Machine-learning estimates, not calculations

β-Ga2O3 (space group C2/m), substitutional Ge on the Ga sublattice next to W replacing a Ga atom by surrogate HSE06 -> complex binding energy with E_F at mid-gap -0.68 eV
HfO2 (space group Pca21), first-neighbour pair formed by Al substituting for Hf and the Ca-on-Hf substitution by estimated HSE06 -> binding energy (positive if they attract) (Al_Hf(-1) + Ca_Hf(-2) → Al_Hf–Ca_Hf(-3)) -0.06 eV
monoclinic ZrO2, Ti on Zr's site next to W on Zr's site by ML-estimated HSE06 -> reaction energy gain for Ti_Zr(+1) + W_Zr(+2) → Ti_Zr–W_Zr(+3) -0.04 eV
zinc-blende GaAs, Cu_i-K_i complex by ML-estimated HSE06 -> binding energy of the neutral pair 0.59 eV
α-quartz SiO2 (space group P3221), S_O substitution beside Hf in place of one Si atom by surrogate HSE06 -> binding energy for Hf_Si(0) + S_O(+2) + 2 h⁺ → Hf_Si–S_O(+4) 2.55 eV
silicon, Ag on the Si site paired with a Co atom at an interstitial site by ML-predicted HSE06 -> energy lowering upon pairing, Ag_Si(0) + Co_i(+1) → Ag_Si–Co_i(+1) 0.7 eV
θ-Al2O3, first-neighbour pair formed by the B-on-Al substitution and the V_O defect by ML-predicted HSE06 -> binding energy (positive if they attract) (Fermi level at the conduction band's bottom) 0.29 eV
hexagonal GaN, Sc-on-Ga substitution with Re at a site normally held by Ga as its nearest neighbour by ML-estimated HSE06 -> binding energy (positive if they attract) (between neutral defects) 0.23 eV
4H-SiC, defect pair of vanadium replacing silicon and the lithium interstitial by surrogate HSE -> Eb for neutral pair from neutral constituents (> 0 is attractive) 2.3 eV
HfZrO4 (space group Pc), Re occupying one Hf site in the first coordination shell of one Ba atom in place of a host Zr atom, an ordered alloy by surrogate HSE06 -> reaction energy gain for Ba_Zr(0) + Re_Hf(+3) → Ba_Zr–Re_Hf(+3) 0.28 eV